# Estimates from a network trained on simulations for materials that may not exist

We ran ML-r2SCAN+rVV10 with HSE06 band edges on Be(0001) on AlF3(01−12) (rhombohedral trifluoride type) and found that its n-SBH is 2.52 eV. When Cu(111) on KBr(110) (rock salt structure) is calculated with ML-r2SCAN+rVV10 with HSE06 band edges, the n-SBH is 2.30 eV.